These calculated values have been blurred a little, so none is exact

monoclinic HfO2 (space group P21/c, no. 14), H(i)–O(i) complex by approximate DFT-HSE06 => (-1/-3) charge transition level above the VBM 4.83 eV
Al2O3 (space group R-3c, no. 167), Si hopping between interstitial positions, corundum, 4+ charge state by approximate DFT-HSE06 (remark: r2SCAN's barrier changed by +0.51 eV from the smaller supercell to the larger, so it may not be converged in the cell's size) => 3D migration barrier 2.93 eV
ordered Hf0.5Zr0.5O2 (space group Pc, no. 7), F(O), an ordered alloy by approximate DFT-HSE06 => (+1/0) charge transition level above the VBM 5.32 eV
wurtzite GaN, Be(Ga)–P(N) complex by approximate DFT-HSE06 (remark: Be_Ga–P_N can rearrange into a lower defect) => binding energy Eb for (Be(Ga)-P(N)) (q = +1) formed from Be(Ga) (q = 0) + P(N) (q = +1) (positive = bound) 2.06 eV
bixbyite In2O3 (space group Ia-3), Zr on In's site next to interstitial F by approximate DFT-HSE06 (remark: F_i can rearrange into a lower defect) => binding energy Eb for neutral defects (positive = bound) 2.9 eV
monoclinic Ga2O3, Li(Ga)–Li(Ga) complex by approximate DFT-HSE06 => binding energy Eb for Fermi level in the middle of the gap (positive = bound) -0.54 eV
diamond cubic Si (space group Fd-3m), C on Si's site next to Te on Si's site by approximate DFT-HSE06 => donor ionization energy (+1/0) 0.71 eV
4H-SiC (space group P63mc, no. 186), S(C)–S(C) complex by approximate DFT-HSE06 => binding energy Eb for (S(C)-S(C)) (q = +1) formed from S(C) (q = 0) + S(C) (q = +1) (positive = bound) 0.05 eV
monoclinic ZrO2 (space group P21/c), Zr vacancy by approximate DFT-HSE06 (remark: the host may rearrange around v_Zr(0); the host may rearrange around v_Zr(-1); v_Zr can rearrange into a lower defect) => acceptor ionization energy (0/-1) 2.09 eV
wurtzite AlN, Ga(Al)–Ti(Al) complex by approximate DFT-HSE06 => binding energy Eb for (Ga(Al)-Ti(Al)) (q = 0) formed from Ga(Al) (q = 0) + Ti(Al) (q = 0) (positive = bound) -0.29 eV
zircon (ZrSiO4), La(Zr)–H(i) complex by approximate DFT-HSE06 => binding energy Eb for (La(Zr)-H(i)) (q = 0) formed from La(Zr) (q = -1) + H(i) (q = +1) (positive = bound) 0.78 eV
wurtzite ZnO (space group P63mc), S on O's site next to interstitial Zn by approximate DFT-HSE06 => binding energy Eb for (S(O)-Zn(i)) (q = +2) formed from S(O) (q = 0) + Zn(i) (q = +2) (positive = bound) 0.23 eV
InGaZnO4 (space group P2/m, no. 10), Si(Ga)–O(i) complex, an ordered alloy by approximate DFT-HSE06 => (+1/-1) charge transition level above the VBM 2.22 eV
c-BAs, Be(B)–Si(B) complex by approximate DFT-HSE06 => binding energy Eb for Fermi level in the middle of the gap (positive = bound) 0.59 eV
CaF2 (space group Fm-3m, no. 225), V(Ca)–V(Ca) complex by approximate DFT-HSE06 (remark: the host may rearrange around v_Ca–v_Ca(0); the host may rearrange around v_Ca(0)) => binding energy Eb for (V(Ca)-V(Ca)) (q = 0) formed from V(Ca) (q = 0) + V(Ca) (q = 0) (positive = bound) 1.25 eV
zinc-blende GaAs (space group F-43m), Cu on Ga's site next to Sn on Ga's site by approximate DFT-HSE06 (remark: at or just beyond a band edge in HSE06) => (+1/0) charge transition level above the VBM 0.27 eV
bixbyite Sc2O3, Al(Sc)–Mg(Sc) complex by approximate DFT-HSE06 => binding energy Eb for neutral defects (positive = bound) 0.47 eV
β-Si3N4 (space group P63/m), Ge on Si's site next to interstitial O by approximate DFT-HSE06 (remark: the host may rearrange around Ge_Si–O_i(-2); the host may rearrange around O_i(-2)) => binding energy Eb for (Ge(Si)-O(i)) (q = -2) formed from Ge(Si) (q = 0) + O(i) (q = -2) (positive = bound) 0.02 eV
BN (space group F-43m, no. 216), vacancy-mediated Y diffusion on the B sublattice, zinc-blende, 3- charge state by approximate DFT-HSE06 => 3D migration barrier 5.39 eV